Surrogate-model predictions for known or invented materials.

ML-r²SCAN+rVV10 run on B8In4Lu5 in R-3m finished: predicted band-gap energy = 0.00 eV
ML-r2SCAN meta-GGA run on Zr3Ti16Cu6S33 in Cmm2 finished: predicted band-gap energy = 0.00 eV
ML-rev-vdW-DF2 run on Cl2Se5Sr2 in P2_1/c finished: predicted band-gap energy = 0.98 eV
ML-r2SCAN meta-GGA run on N4Nb3Ni in Immm finished: predicted band-gap energy = 0.00 eV
ML-r2SCAN meta-GGA run on Cr3Ir6Rh6Ta2 in Cm finished: predicted band-gap energy = 0.00 eV
ML-r²SCAN+rVV10 run on C13H15ClINO2 in P-1 finished: predicted band-gap energy = 3.19 eV
ML-r2SCAN meta-GGA run on Ag4Au4Ga in I4/mmm finished: predicted band-gap energy = 0.00 eV
ML-r2SCAN meta-GGA run on Pt3Ag in Pm-3m finished: predicted band-gap energy = 0.00 eV
ML-r2SCAN meta-GGA run on Cu3Si2Sr3 in R-3m finished: predicted band-gap energy = 0.00 eV
ML-r²SCAN+rVV10 run on BaAg2SnS4 in I-42m finished: predicted band-gap energy = 0.74 eV
ML-r2SCAN meta-GGA run on HfPd12Sn3 in P4/mmm finished: predicted band-gap energy = 0.00 eV
ML-GGA-PBEsol run on Sc3Ge9B36C in R3m finished: predicted band-gap energy = 0.00 eV